Rough figures, taken from calculations and perturbed at random

ferroelectric orthorhombic HfO2, one Si atom in place of a host Hf atom in the first coordination shell of Mg substituting for Hf by approximate HSE06 (remark: the host may rearrange around Mg_Hf–Si_Hf(0); the host may rearrange around Mg_Hf(0)) => binding energy, neutral complex from neutral partners 1.56 eV